Estimates from a network trained on simulations for real and hypothetical materials (not calculations)

Within ML-r2SCAN, TlCa2NbO6 (space group I4/m) is found to have a mass per unit volume of 5.94 g/cc. rhombohedral Mn3TiS8 (space group R-3m) was studied in ML-r2SCAN+rVV10, where its ratio of bulk to shear moduli (K/G) equals 1.73.